ML-estimated melting temperature of Mo₃BaO₇ is 3000 K at RT.